* trigonal Zr7Ti4CO24 (P321): ML-r2SCAN, quasi-harmonic to first order r2SCAN-calculated average linear thermal expansivity at T = 300 K 6.5 ppm/°C
* rhombohedral aluminum copper nickel oxide (AlCu6Ni3O15) (R-3c): ML-r2SCAN+U orientation-averaged linear expansion coefficient α(300 K) 7.4 ppm/°C
* cubic SbBaSi3 (Pm-3m): ML-r2SCAN, quasi-harmonic to first order r2SCAN-calculated average linear thermal expansivity at T = 300 K 18.0 ppm/°C
* tetragonal silver beryllium oxide (Ag6BeO4) (P42/nmc): ML-r2SCAN, quasi-harmonic to first order r2SCAN-calculated average linear thermal expansivity at T = 300 K 8.5 ppm/°C
* rhombohedral Zr2SiGe3O12 (R3m): ML-r2SCAN, quasi-harmonic to first order r2SCAN-calculated average linear thermal expansivity at T = 300 K 2.6 ppm/°C
* Y3S4 (I-43d): ML-r2SCAN+rVV10, quasi-harmonic to first order r2SCAN-calculated average linear thermal expansivity at T = 300 K 18.6 ppm/°C
* orthorhombic lanthanum iridium germanide (LaIr3Ge2) (Imma): ML-r2SCAN, quasi-harmonic to first order r2SCAN-calculated average linear thermal expansivity at T = 300 K 8.3 ppm/°C
* orthorhombic yttrium silicide (YSi2) (Cmmm): ML-DFT-r2SCAN orientation-averaged linear expansion coefficient α(300 K) 15.5 ppm/°C
* rhombohedral Y2Fe9Al8 intermetallic (R-3m): ML-DFT-r2SCAN orientation-averaged linear expansion coefficient α(300 K) 10.8 ppm/°C
* monoclinic tantalum carbide (Ta3C) (C2/m): ML-r2SCAN, quasi-harmonic to first order r2SCAN-calculated average linear thermal expansivity at T = 300 K 4.9 ppm/°C
* La3ZnTe4PdPb (F-43m): ML-r2SCAN, quasi-harmonic to first order r2SCAN-calculated average linear thermal expansivity at T = 300 K 14.3 ppm/°C
* Co3S4 (C2/m): ML-DFT-r2SCAN orientation-averaged linear expansion coefficient α(300 K) 10.6 ppm/°C
* tetragonal Mg2TeS (I-42d): ML-r2SCAN+rVV10 orientation-averaged linear expansion coefficient α(300 K) 5.6 ppm/°C
* CaMn4O8 (R-3m): ML-r2SCAN+U orientation-averaged linear expansion coefficient α(300 K) 8.2 ppm/°C
* cubic lanthanum hafnium oxide (La4Hf3O12) (I-43d): ML-DFT-r2SCAN orientation-averaged linear expansion coefficient α(300 K) 8.3 ppm/°C
* cubic yttrium aluminum oxide (Y3Al5O12) (Ia-3d): ML-DFT-r2SCAN orientation-averaged linear expansion coefficient α(300 K) 6.5 ppm/°C
* monoclinic SrSi6O14 (P21/m): ML-DFT-r2SCAN orientation-averaged linear expansion coefficient α(300 K) 3.9 ppm/°C
* hexagonal Ba3FeSn3Au2 intermetallic (P-6m2): ML-r2SCAN, quasi-harmonic to first order r2SCAN-calculated average linear thermal expansivity at T = 300 K 16.6 ppm/°C
* orthorhombic TiNiZn intermetallic (Pnma): ML-r2SCAN, quasi-harmonic to first order r2SCAN-calculated average linear thermal expansivity at T = 300 K 11.6 ppm/°C
* orthorhombic LiAlSi3C4 (Pmn21): ML-r2SCAN, quasi-harmonic to first order r2SCAN-calculated average linear thermal expansivity at T = 300 K 4.3 ppm/°C
* Zr2Cu (I4/mmm): ML-DFT-r2SCAN orientation-averaged linear expansion coefficient α(300 K) 8.8 ppm/°C
* tetragonal cerium manganese carbide (CeMnC2) (P4/nmm): ML-r2SCAN, quasi-harmonic to first order r2SCAN-calculated average linear thermal expansivity at T = 300 K 8.6 ppm/°C
* cubic hafnium carbide (HfC) (Fm-3m): ML-DFT-r2SCAN orientation-averaged linear expansion coefficient α(300 K) 5.4 ppm/°C
* hexagonal Mg4Se3O (P63/mmc): ML-DFT-r2SCAN orientation-averaged linear expansion coefficient α(300 K) 13.8 ppm/°C